formula & space group & system & functional & remark & valence band maximum below the vacuum level [eV] \\
\hline
ZnNiO2(10-17) & R-3m, no. 166 & from the bulk band edges & ML-r²SCAN & - & 5.11 \\
SmKS2(0001) & R-3m, no. 166 & from the bulk band edges & ML-HSE & 4f levels left out & 2.60 \\
calcium metagermanate(0 0 1) & P-1, no. 2 & from the bulk band edges & ML-HSE & - & 7.32 \\
MoCuBa2O6(1 0 0) & Fm-3m, no. 225 & from the bulk band edges & ML-r²SCAN & - & 3.71 \\
TlRbBr2(1 1 3) & P4/mmm, no. 123 & from the bulk band edges & ML-HSE & - & 5.37 \\
CsAg3O2(02-21) & R-3m, no. 166 & from the bulk band edges & ML-r²SCAN & - & 4.18 \\
MnFr3Br5(0 0 1) & I4/mcm, no. 140 & from the bulk band edges & ML-HSE & - & 6.24 \\
TiNaRb3O4(0 0 1) & P21/c, no. 14 & from the bulk band edges & ML-HSE & - & 4.39 \\
BaFeP2O7 & P21/c & (100) surface, from the bulk band edges & ML-HSE & - & 4.29 \\
AuBiF6(0 1 0) & P-1, no. 2 & from the bulk band edges & ML-r2SCAN+U+rVV10 & - & 8.64 \\
CoFeAs3Te(0 0 1) & P21, no. 4 & from the bulk band edges & ML-HSE & - & 5.26 \\
Ba2ZnN2 & I4/mmm & (105) surface, from the bulk band edges & ML-r²SCAN & - & 2.31 \\
Na3IBr2(0 1 1) & Immm, no. 71 & from the bulk band edges & ML-r2SCAN+rVV10 & - & 6.23 \\
CaMgCdTe3 & P-1 & (11-1) surface, from the bulk band edges & ML-HSE & - & 5.62 \\
CaSb2F12(0 0 1) & C2, no. 5 & from the bulk band edges & ML-HSE & - & 12.06 \\
Rh2O3(II)-type gallia(0 1 0) & - & from the bulk band edges & ML-HSE & - & 8.63 \\